Estimates for ideal, clean interfaces

Fd-3m MgSc2S4(100) on I4/mcm Ba3SiO5(001)
functional: estimated r2SCAN+rVV10
work per unit area to separate the interface into two free surfaces: 1.45 J m-2

hexagonal C(0001)/In2Ge2O7(110) interface
functional: estimated r2SCAN+rVV10
remark: this method failed a lab check: work of separation
work per unit area to separate the interface into two free surfaces: 0.28 J m-2

ThN(111)/Cr5B3(112) interface
functional: estimated r2SCAN+rVV10
work per unit area to separate the interface into two free surfaces: 4.29 J m-2

Y3GaO6(110)/Ge(111) interface
functional: estimated r2SCAN+rVV10
work per unit area to separate the interface into two free surfaces: 1.07 J m-2

NbSi2(10-11)/Ta2Te3(20-1) interface
functional: estimated r2SCAN+rVV10
work per unit area to separate the interface into two free surfaces: 0.82 J m-2

TaP(001)/K2S3(010) interface
functional: estimated r2SCAN+rVV10
remark: this method failed a lab check: work of separation
work per unit area to separate the interface into two free surfaces: 3.43 J m-2

Fm-3m BaF2(110) on Fm-3m GeTe(110)
functional: estimated r2SCAN+rVV10
work per unit area to separate the interface into two free surfaces: 0.28 J m-2

SrHCl(001)/ThOS(001) interface
functional: estimated r2SCAN+rVV10
work per unit area to separate the interface into two free surfaces: 0.81 J m-2

Hf5Ge3(10-10)/cubic LaAlO3(110) interface
functional: estimated r2SCAN+rVV10
remark: this method failed a lab check: work of separation
work per unit area to separate the interface into two free surfaces: 2.68 J m-2

NbGa3(001)/Ir3Si(001) interface
functional: estimated r2SCAN+rVV10
work per unit area to separate the interface into two free surfaces: 5.17 J m-2

YPt3(100)/V3Si(100) interface
functional: estimated r2SCAN+rVV10
work per unit area to separate the interface into two free surfaces: 5.31 J m-2

film of Na(110) on MoC(10−10)
functional: estimated r2SCAN+rVV10
remark: this method has passed no lab check, and failed one on pairs that react
reversible work per unit area to separate the interface into two free surfaces: 1.78 J m-2